These calculated values have been blurred a little, so none is exact.

If you need the work of separation for a TiW(111) [bcc (111)]/Ru(0001) stack, approximate r2SCAN+rVV10 gives 5.9 J/m².
According to approximate r2SCAN+rVV10, the work of separation for a V2O5(001)/KLaS2(0001) stack equals about 0.5 J/m².
For a system consisting of a film of Sn(100) on SrMoO3(110), the approximate r2SCAN+rVV10 work of separation is 1.2 J/m².
Here the work of separation for Cmcm YSi(111) on I4/mcm BaTe2(100) (remark: this method failed a lab check: work of separation) is given by approximate r2SCAN+rVV10 as about 1.62 J/m².
Within approximate r2SCAN+rVV10, the work of separation for a film of Pt3Sn(111) on LaOBr(001) (remark: this method failed a lab check: a work of adhesion's change between two substrates) comes to about 0.84 J/m².
Q: What is the approximate r2SCAN+rVV10 work of separation for a Cr(110)/MgAl2O4(110) stack (remark: this method failed a lab check: work of separation)? A: about 1.53 J/m².
This section concerns a LuMg(110)/Ca3SiO(001) stack (remark: this method failed a lab check: work of separation), whose work of separation in approximate r2SCAN+rVV10 is about 1.24 J/m².
